P on Si's site in Mg2Si (Fm-3m) (in the growth that favours it most) was studied in ML-r2SCAN with HSE06 band edges (remark: further charges may be stable), where its defect formation energy E^f for a mid-gap Fermi level equals 0.0 eV. Antisite N on the In sublattice in TaInN₂ (Pna2₁, No. 33) (in the growth that favours it most) was studied in ML-r2SCAN with HSE06 band edges (remark: further charges may be stable), where its defect formation energy E^f for a mid-gap Fermi level equals 3.9 eV.